Estimated by a model fitted to DFT

{"compound": "tetragonal MnPd (110) grown on trigonal ZrTe2 (0001)", "method": "ML-predicted r²SCAN+rVV10", "work of separation per unit area [J/m²]": 1.14}
{"compound": "cubic YP (100) grown on trigonal Te (10-10)", "method": "ML-predicted r²SCAN+rVV10", "remark": "this method failed a lab check: work of separation", "work of separation per unit area [J/m²]": 0.57}
{"compound": "rhombohedral Al2O3 (01-12) grown on monoclinic HgCdO2 (11-1)", "method": "ML-predicted r²SCAN+rVV10", "work of separation per unit area [J/m²]": 1.77}
{"compound": "orthorhombic LaOS (111) grown on monoclinic BiSe2 (10-1)", "method": "ML-predicted r²SCAN+rVV10", "work of separation per unit area [J/m²]": 0.88}
{"compound": "tetragonal Ba2Nb5O9 (001) grown on cubic Ir (100)", "method": "ML-predicted r²SCAN+rVV10", "work of separation per unit area [J/m²]": 2.67}
{"compound": "Im-3m Cr(111) on R-3m NaInSe2(01-12)", "method": "ML-predicted r²SCAN+rVV10", "remark": "this method failed a lab check: work of separation", "work of separation per unit area [J/m²]": 1.96}
{"compound": "cubic LaRu2 (100) grown on cubic ZnSe (100)", "method": "ML-predicted r²SCAN+rVV10", "remark": "this method failed a lab check: work of separation", "work of separation per unit area [J/m²]": 2.29}
{"compound": "cubic VTc (111) grown on cubic GaSb (110)", "method": "ML-predicted r²SCAN+rVV10", "remark": "this method failed a lab check: work of separation", "work of separation per unit area [J/m²]": 3.11}
{"compound": "trigonal V6C5 (0001) grown on orthorhombic Ru4Si3 (010)", "method": "ML-predicted r²SCAN+rVV10", "work of separation per unit area [J/m²]": 4.77}
{"compound": "tetragonal NbGa3 (001) grown on cubic C (100)", "method": "ML-predicted r²SCAN+rVV10", "remark": "this method failed a lab check: work of separation", "work of separation per unit area [J/m²]": 4.91}
{"compound": "cubic HgF2 (111) grown on rhombohedral CuInO2 (01-12)", "method": "ML-predicted r²SCAN+rVV10", "work of separation per unit area [J/m²]": 1.36}
{"compound": "cubic Si (100) grown on cubic Ca4Al6O13 (100)", "method": "ML-predicted r²SCAN+rVV10", "work of separation per unit area [J/m²]": 1.11}